Estimates from a network trained on simulations for materials that may not exist (not first-principles results):

With ML-r2SCAN, we obtain for NiCo5In4 [P4/mmm] a least unscreened plasma energy over polarisations of 2.45 eV. With ML-r2SCAN+rVV10, we obtain for Y4AsAuS10 [P-1] a bulk over shear modulus of 2.46. With ML-r2SCAN+rVV10, we obtain for Sc2SnTe [I4_1/amd] a hydrostatic bulk modulus of 67 GPa. Calculations on Cs8Bi2Te [Immm] with ML-r2SCAN shifted to the HSE06 gap + SOC yield an onset of direct absorption at 10 per μm of 1.67 eV. Calculations on Sr substituting for Bi in Ag2Bi2TeS3 [C2] with ML-HSE06 (remark: further charges may be stable) yield a transition level below conduction band (+1/0) of 1.04 eV. With ML-r2SCAN+U, we obtain for V2Bi3O10 [P21/m] a magnetisation of 0.032 T. With ML-r2SCAN+rVV10, we obtain for CsAg2VS4 [Ama2] a Young's modulus of 21.4 GPa. With ML-r2SCAN, we obtain for MgMnCo4 [F-43m] a reflectance (550 nm) of 60.0 %.